Rough figures, taken from calculations and perturbed at random

* zinc-blende SiGe, nearest-neighbour configuration of one F atom in an interstitial position and the B-on-Si substitution, an ordered alloy: approximate HSE06 (remark: B_Si–F_i(0) can rearrange into a lower defect; B_Si–F_i can rearrange into a lower defect; B_Si(-1) can rearrange into a lower defect; F_i(+1) can rearrange into a lower defect; F_i can rearrange into a lower defect) binding energy (positive if they attract) (B_Si(-1) + F_i(+1) → B_Si–F_i(0)) 0.49 eV